ML estimates for possibly hypothetical materials (not simulated directly):

TiSe on Ge(001) | ML-DFT (r2SCAN) | interfacial energy per unit area (γ_int): 0.93 J m⁻²